Estimated by a model fitted to DFT

| Formula | Symmetry | Case | Functional | Migration barrier [eV] |
|---|---|---|---|---|
| SiC | F-43m | Re migration by the vacancy mechanism, 3C, on Si's site, paired with a vacancy of Si, charge 0 | ML-DFT-r2SCAN | 4.6 |
| monoclinic ZrO$_2$ | P2$_1$/c | Re$_{\mathrm{i}}$ diffusion, +2 charge state | ML-estimated DFT-r2SCAN | 3.1 |
| GaP | - | Ge$_{\mathrm{i}}$ diffusion, neutral | ML-DFT-r2SCAN | 0.78 |
| CdTe | - | vacancy-assisted diffusion of substitutional Si on Te sites, -2 charge state | ML-predicted DFT-HSE06 | 1.76 |
| C | Fd-3m | W migration by the interstitial mechanism, diamond-cubic, charge +1 | surrogate DFT-HSE06 | 3.77 |
| ZnSe | - | Be$_{\mathrm{i}}$ diffusion, +2 charge state | ML-estimated DFT-r2SCAN | 0.72 |
| orthorhombic YF$_3$ | Pnma | Ni$_{\mathrm{i}}$ diffusion, +1 charge state | ML-DFT-r2SCAN | 1.22 |
| garnet Y$_3$Al$_5$O$_{12}$ | Ia$\bar{3}$d | vacancy-assisted diffusion of substitutional Te on O sites, -2 charge state | ML-predicted DFT-HSE06 | 4.12 |